Properties predicted by machine learning for possibly hypothetical materials (not first-principles results):

ML-HSE06 hybrid DFT run on BaIn₂Se₄ (#70), substitutional Fe on the In site (FeIn) (remark: further charges may be stable) finished: (0/1-) CTL above the VBM = 1.49 eV
ML-r²SCAN+rVV10 run on C₉H₁₃NO₆Se (#4) finished: hole eff. mass = 7.6 m_e